Within ML-r²SCAN shifted to the HSE06 gap, RaNi₃O₄ (space group Cmmm, #65) is found to have an optical absorption coefficient for vertical transitions at a wavelength of 589 nm of 0.1 per μm. C₈F₄Ce₂S₆ (space group P2₁/c, #14) was studied in ML-r²SCAN+rVV10 shifted to the HSE06 gap, where its optical absorption coefficient for vertical transitions at a wavelength of 589 nm equals 3.7 per μm. Within ML-r²SCAN+U+rVV10 shifted to the HSE06 gap, Ca₈AgB₇F₂₄ (space group Cc, #9) is found to have an optical absorption coefficient for vertical transitions at a wavelength of 589 nm of 0.0 per μm. Within ML-r²SCAN shifted to the HSE06 gap, SnGe₅Si (space group P222₁, #17) is found to have an optical absorption coefficient for vertical transitions at a wavelength of 589 nm of 22.0 per μm.